{"compound": "CsGa2H8K", "space_group": "P4/nmm, no. 129", "method": "ML-r²SCAN", "effective mass of holes [mₑ]": 2.00}
{"compound": "amorphous Si0.49Zr0.29Ca0.22O1.478N0.202", "method": "ML-r2SCAN+rVV10", "remark": "a learned potential made the glass", "material density [g/cm^3]": 3.49}
{"compound": "KLa2AgTe4", "space_group": "P-4", "method": "ML-HSE06", "estimated band gap [eV]": 1.72}
{"compound": "AlP(001)/WRh3 interface", "method": "ML-r²SCAN", "energy per unit interface area [J/m^2]": 0.56}
{"compound": "Se8V5", "space_group": "C2/m, no. 12", "method": "ML-r²SCAN", "ωp [eV]": 0.74}
{"compound": "Al3FeGe4O14", "space_group": "R3m, no. 160", "method": "ML-r²SCAN", "estimated band gap [eV]": 1.95}
{"compound": "junction between Ga0.625In0.375Sb and GaSb0.875As0.125, pseudomorphic on In0.125Al0.875Sb(001)", "method": "ML-HSE06+SOC", "remark": "this method failed a lab check", "Ev(In0.375Ga0.625Sb) - Ev(GaAs0.125Sb0.875) [eV]": -0.01}
{"compound": "amorphous (Al2O3)0.247(SrO)0.333(ZnO)0.333(Ga2O3)0.087", "method": "ML-r2SCAN+rVV10", "remark": "a learned potential made the glass", "per-atom formation energy [eV atom⁻¹]": -2.69}